interface of SrZr0.75Hf0.25O3 with LaSc0.5Y0.5O3 (substrate: LaScO3(001)) / an ML model of a dielectric-dependent hybrid+SOC (remark: this method failed a lab check) / hole barrier from the first layer into the second -0.51 eV
interface of Sr0.5Ca0.5HfO3 with LaSc0.5In0.5O3 (substrate: La0.5Bi0.5AlO3(001)) / an ML model of a dielectric-dependent hybrid+SOC (remark: this method failed a lab check) / hole barrier from the first layer into the second -0.49 eV
interface of BiYO3 with PbZr0.75Hf0.25O3 (substrate: La0.5Bi0.5InO3(001)) / an ML model of a dielectric-dependent hybrid+SOC (remark: this method failed a lab check) / hole barrier from the first layer into the second 0.19 eV
interface of β-Ga2O3 with β-Al0.75In0.5Ga0.75O3 (substrate: β-Al1.5In0.5O3(001)) / an ML model of a dielectric-dependent hybrid+SOC (remark: this method failed a lab check) / hole barrier from the first layer into the second -0.12 eV
interface of KTaO3 with CaZrO3 (substrate: Ba0.5Pb0.5Zr0.5Ge0.5O3(001)) / an ML model of a dielectric-dependent hybrid+SOC (remark: this method failed a lab check) / hole barrier from the first layer into the second 0.40 eV
interface of K0.5Na0.5NbO3 with Sr0.5Pb0.5Hf0.25Ti0.75O3 (substrate: Ba0.5Sr0.5Sn0.5Ge0.5O3(001)) / an ML model of a dielectric-dependent hybrid+SOC (remark: this method failed a lab check) / hole barrier from the first layer into the second -0.81 eV
interface of Ca0.5Pb0.5ZrO3 with Ba0.5Sr0.5Zr0.75Hf0.25O3 (substrate: NdScO3(001)) / an ML model of a dielectric-dependent hybrid+SOC (remark: this method failed a lab check) / hole barrier from the first layer into the second 1.55 eV
NaSbO3/Ba0.5Pb0.5TiO3 on Y0.5Bi0.5Ga0.25Lu0.75O3(001) / an ML model of a dielectric-dependent hybrid+SOC (remark: this method failed a lab check) / hole barrier from the first layer into the second -1.38 eV
interface of SrSnO3 with SrHfO3 (substrate: CaZr0.5Hf0.5O3(001)) / an ML model of a dielectric-dependent hybrid+SOC (remark: this method failed a lab check) / hole barrier from the first layer into the second -0.23 eV
PbZrO3/BiYO3 on SrSnO3(001) / an ML model of a dielectric-dependent hybrid+SOC (remark: this method failed a lab check) / hole barrier from the first layer into the second -0.22 eV
interface of β-Al1.25In0.25Ga0.5O3 with β-Al0.25Ga1.75O3 (substrate: β-Al0.25Ga1.75O3(010)) / an ML model of a dielectric-dependent hybrid+SOC (remark: this method failed a lab check) / hole barrier from the first layer into the second -0.17 eV
β-AlIn0.5Ga0.5O3/β-Al0.5Ga1.5O3 on β-Ga2O3(001) / an ML model of a dielectric-dependent hybrid+SOC (remark: this method failed a lab check) / hole barrier from the first layer into the second 0.02 eV
β-Al1.25Ga0.75O3/β-Al0.75In0.25GaO3 on β-Al0.75Ga1.25O3(001) / an ML model of a dielectric-dependent hybrid+SOC (remark: this method failed a lab check) / hole barrier from the first layer into the second -0.22 eV
interface of YScO3 with BiAl0.25Sc0.75O3 (substrate: SrZrO3(001)) / an ML model of a dielectric-dependent hybrid+SOC (remark: this method failed a lab check) / hole barrier from the first layer into the second -0.68 eV
interface of PbZr0.5Hf0.5O3 with CaHfO3 (substrate: Sr0.5Pb0.5Hf0.25Ti0.75O3(001)) / an ML model of a dielectric-dependent hybrid+SOC (remark: this method failed a lab check) / hole barrier from the first layer into the second 1.15 eV
interface of SrSnO3 with Ba0.5Ca0.5TiO3 (substrate: CaHfO3(001)) / an ML model of a dielectric-dependent hybrid+SOC (remark: this method failed a lab check) / hole barrier from the first layer into the second -0.97 eV